ML estimates for materials that may not exist:

We ran ML-HSE06 + spin-orbit coupling on the Si1−xGex (x = 0.4375)/O heterojunction, (001) orientation, at the in-plane lattice constant of GaAs (remark: this method failed a lab check) and found that its electron barrier from the first layer into the second is 0.34 eV. When melt-quenched amorphous SiAsSbSe (atomic ratio Si:As:Sb:Se = 11:37:16:36) is calculated with ML-r²SCAN with HSE06's shift (remark: a learned potential made the glass; this method failed a lab check), the estimated Tauc gap is 1.10 eV. When Cd2TiTe4(100) surface [I-4] is calculated with ML-r2SCAN, the ionization energy is 5.42 eV. When NbZr2N3 [Pnma] is calculated with ML-r2SCAN, the shear modulus is 161 GPa. When amorphous Si31As9Sb12Te48 is calculated with ML-r²SCAN+D3 (remark: a learned potential made the glass), the estimated gap without tail states is 1.24 eV. When Ni5Ga3 on InGaAs2(001) is calculated with ML-r²SCAN with HSE06 band edges (remark: this method failed a lab check), the electron barrier is 0.02 eV. When BaNiScSiTe4 [P-1] is calculated with ML-r2SCAN, the bulk modulus is 33.7 GPa. We ran ML-r²SCAN+rVV10 on orthorhombic Sr2SnS4(010) covered by cubic InP(110) (remark: this method failed a lab check) and found that its work of separation is 0.66 J/m². When In(101) on LaInO3(010) (orthorhombic perovskite structure) is calculated with ML-r²SCAN+rVV10 (remark: this method failed a lab check), the work of separation is 1.86 J/m². When MgRe2N4 [Pbcn] is calculated with ML-r2SCAN, the bulk modulus is 208 GPa. We ran ML-r²SCAN+rVV10 with HSE06 band edges on RuAl(110)/rhombohedral oxyfluoride-type YOF(0001) and found that its electron barrier is 3.03 eV. When a-HfO2 with an Ag3Pd overlayer, with 4.5 interfacial O atoms per nm² is calculated with ML-r2SCAN (remark: a learned potential made the glass; this method failed a lab check), the effective work function is 5.95 eV.